Estimated by a model fitted to DFT

- ceria (CeO2) (Fm-3m), 1NN complex of an interstitial Fe atom with As substituting for Ce: surrogate HSE06 (remark: shallow levels aren't counted) transition level for +1/0 relative to the VBM 2.45 eV
- wurtzite AlN (P63mc), complex of Sr occupying one Al site and Re on the Al sublattice at nearest-neighbour separation: estimated HSE06 (remark: shallow levels aren't counted) location of ε(+1/0) above the valence band edge 2.65 eV
- α-quartz SiO2, Al occupying one Si site next to Be substituting for Si: estimated HSE06 (remark: shallow levels aren't counted) 0/-1 charge-state transition energy above the VBM 1.9 eV
- Si-I, complex of a cobalt atom at an interstitial site and an extra, interstitial nitrogen atom: ML-estimated HSE06 (remark: shallow levels aren't counted) +1/0 level, VBM-referenced 0.19 eV
- Hf0.5Zr0.5O2 in hafnia's polar orthorhombic form, with Hf and Zr in alternate (001) planes, Si on the Hf sublattice with B on the Zr sublattice as its nearest neighbour: ML-predicted HSE06 (remark: shallow levels aren't counted) transition level above valence band (-1/-3) 5.09 eV
- monoclinic Ga2O3, complex of one Sr atom in place of a host Ga atom and C on the O sublattice at nearest-neighbour separation: ML-HSE06 (remark: shallow levels aren't counted) +1/0 charge-state transition energy above the VBM 2.94 eV
- zinc-blende GaP (F-43m), W atom occupying a Ga site beside a N_P substitution: ML-predicted HSE06 (remark: shallow levels aren't counted) ε(+2/+1) above the valence band maximum 0.29 eV
- zinc-blende GaAs (F-43m), 1NN complex of an interstitial F atom with Zn substituting for Ga: ML-predicted HSE06 (remark: shallow levels aren't counted) thermodynamic 0/-2 level above the valence band 0.61 eV
- zinc-blende ZnSe (F-43m), Hf-on-Zn substitution immediately neighbouring interstitial F: estimated HSE06 (remark: shallow levels aren't counted) location of ε(+1/0) above the valence band edge 2.33 eV
- θ-Al2O3, one K atom in place of a host Al atom and the Hf_Al substitutional defect side by side: surrogate HSE06 (remark: shallow levels aren't counted) energy of the 0/-1 transition above the valence band top 1.53 eV
- rock-salt MgO, Zn_Mg-Li_i pair: ML-predicted HSE06 (remark: shallow levels aren't counted) +2/+1 ionization level above the VBM 0.49 eV
- wurtzite GaN (P63mc), Hf_Ga-Co_i pair: estimated HSE06 (remark: shallow levels aren't counted) (+3/+2) level measured from the valence band maximum 0.79 eV